Estimates from a network trained on simulations (not calculations):

Compound, Method, Free energy change per solute atom on segregation from the bulk to grain boundaries [eV]
N in Pt at 500 K, ML-r2SCAN, -0.40
solid solution of mercury in aluminum at a temperature of 700 K, ML-r2SCAN, -0.42
solid solution of vanadium in aluminum at a temperature of 600 K, ML-r2SCAN, -0.22
solid solution of iodine in silver at a temperature of 600 K, ML-r2SCAN, -0.63
solid solution of tellurium in copper at a temperature of 650 K, ML-r2SCAN, -0.94
solid solution of iridium in titanium at a temperature of 700 K, ML-r2SCAN, -0.53
solid solution of scandium in copper at a temperature of 500 K, ML-r2SCAN, -0.84
solid solution of cadmium in titanium at a temperature of 600 K, ML-r2SCAN, -0.26